Surrogate-model predictions

When Ccce AuSn4(010) on P6/mmm ScB2(10-11) is calculated with surrogate r2SCAN+rVV10, the ideal work of separation is 1.83 J/m².
We ran surrogate r2SCAN+rVV10 on Co₂Al₉ (101)/WB₂ (0001) and found that its ideal work of separation is 4.74 J/m².
When F-43m AlSb(111)A on R-3c Fe2O3(0001) is calculated with surrogate r2SCAN+rVV10, the ideal work of separation is 2.16 J/m².
We ran surrogate r2SCAN+rVV10 on Pt₂Ge (112̄1)/Er₂O₂Se (011̄1) (remark: this method failed a lab check: work of separation) and found that its ideal work of separation is 1.3 J/m².